# Values estimated by a neural network

With ML-r2SCAN+rVV10, we obtain for a-Ge0.29N0.08O0.27H0.36 (1.934 g/cm3) (remark: a learned potential made the glass) a formation energy of -0.76 eV/atom.

Calculations on amorphous Fe0.79Nb0.21 alloy with ML-r²SCAN (remark: a learned potential made the glass) yield a formation energy of 0.14 eV/atom.

With ML-r2SCAN+rVV10, we obtain for amorphous Si80La9Al6B5 oxynitride with 23% N (remark: a learned potential made the glass) a formation energy of -2.53 eV/atom.

Calculations on a-Zr0.62Zn0.29Al0.09O1.67 with ML-r2SCAN+rVV10 (remark: a learned potential made the glass) yield a formation energy of -3.17 eV/atom.